Approximate values: calculated results with some random noise added.

If approximate r2SCAN is used for F on O's site next to N on O's site in bixbyite In2O3 (Ia-3), the resulting lowest energy found at a separation of 4.64 Å relative to the nearest-neighbor pair (charge state 0) is 0.36 eV.
What does approximate HSE06 give for the Eb for neutral defects (positive = bound) of the sodium–gallium complex (Naᵢ–Ga_{Si}) in Si (silicon)? about 2.0 eV.
Q: What is the approximate HSE06 energy with respect to the main interfacial site when substituting for phosphorus in the fourth atomic layer of InP for As- or P-site Sb at the In₀.₅Al₀.₅As-on-InP(001) interface (1.43×10¹⁴ per cm²)? A: 0.1 eV.
Going by approximate HSE06, the E_mig for 3D diffusion for migration of the As_{P}–V_{P} pair in InP (indium phosphide) (singly positive) should be 2.45 eV.
Approximate HSE06 (-/2-) double acceptor level above the valence band for the magnesium–lithium complex (Mg_{Al}–Li_{Al}) in AlN (aluminum nitride): 1.3 eV.
In this work, the metastable (0/-) acceptor level above the valence band for the vacancy–phosphorus complex (V_{Te}–P_{Te}) in CdTe (cadmium telluride) (remark: the host may rearrange around P_Te–v_Te(-1)) at the approximate HSE06 level is 0.8 eV.
Property: energy of segregation per defect; system: the second variant of the Cu Σ5(210) GB with interstitial C at site 2 and substitutional O at the large-volume site; approximate r2SCAN (Ansatz, on a learned potential's structure, mesh ang: 45) value: about -1.2 eV.
Applied to Ge on (111) Si with In substitution for either Ge or Si at the interface (1.95×10¹⁴ per cm²), approximate HSE06 gives the ΔE (substituting for Ge in Ge atomic layer 2, relative to the main interface site) as about 0.00 eV.
Modelling the copper–yttrium complex (Cuᵢ–Y_{Hf}) in monoclinic hafnium oxide (No. 14) with approximate HSE06, one finds that the metastable (-/2-) double acceptor level below the conduction band is 0.6 eV.
Entry for Ta in Al at 650 K: approximate r2SCAN segregation energy at the most favorable site = -0.6 eV.
Approximate HSE06 | S on As's site next to Si on As's site in zinc-blende GaAs (F-43m) | Eb for neutral defects (positive = bound) | 1.1 eV
Property: Eb for N_{O}⁻ + Hᵢ⁺ → (N_{O}-Hᵢ)⁰ (positive = bound); system: the hydrogen–nitrogen complex (Hᵢ–N_{O}) in monoclinic zirconia (No. 14); approximate HSE06 value: 0.65 eV.
Method: approximate r2SCAN; property: E_mig for 3D diffusion; structure: interstitial palladium (Pdᵢ) diffusion in CdTe (cadmium telluride) (net charge 0); value: about 0.70 eV.
System: Al- or Ga-site Zn at the Al₀.₂₅Ga₀.₇₅As-on-GaAs(001) interface (0.78×10¹⁴ per cm²); functional: approximate r2SCAN; E_seg (relative to bulk Al₀.₂₅Ga₀.₇₅As): about -0.06 eV.
With approximate dielectric-dependent hybrid+SOC, the electron barrier from β-Ga₂O₃ into β-Al₀.₇₅In₀.₂₅GaO₃ for β-Ga2O3/β-Al0.75In0.25GaO3 on β-Al1.25In0.5Ga0.25O3(−201) is 0.63 eV.
For reference, the approximate HSE06 E_seg (relative to bulk Si₀.₅Ge₀.₅) for Te in place of Ge or Si at the interface of Si0.5Ge0.5 on Ge(001) (1.55×10¹⁴ per cm²) (remark: the alloy is an ordered stand-in) is about 0.04 eV.
Based on approximate r2SCAN, the lowest energy found at a separation of 4.31 Å relative to the nearest-neighbor pair (charge state 0) for the lanthanum–fluorine complex (La_{Zr}–F_{O}) in monoclinic zirconia (No. 14) is estimated at about 0.33 eV.
